Neural-network predictions for known or invented materials (not simulated directly):

When V_S^{×} in K2NpRh2S6 in C2/m (S-rich) is calculated with ML-r2SCAN+rVV10, the ΔE_f is 2.67 eV.

We ran ML-r2SCAN+rVV10 with HSE06 band edges on monolayer PtS2 on Bi(0001) (remark: this method failed a lab check) and found that its n-type Schottky barrier height is 0.48 eV.